# Surrogate-model predictions for known or invented materials

When Li4RhAg2F (space group P4mm) is calculated with ML-DFT-r2SCAN, the plasma frequency is 4.6 eV.
We ran ML-DFT-r2SCAN on one copper and one indium atom with their lattice sites swapped in GaInCu2Te4 (space group I-4) (charge: 0) and found that its energy to exchange two nearby atoms is 0.6 eV.
When the (100) surface of C10H7F3O3 (space group P-1) is calculated with ML-r²SCAN+rVV10, the surface energy is 0.1 J/m2.
When the Ba0.5Sr0.5TiO3–YScO3 heterointerface, pseudomorphic on SrGeO3(001) is calculated with an ML model of a dielectric-dependent hybrid with spin–orbit coupling (remark: this method failed a lab check), the electron barrier from the first layer into the second is 3.2 eV.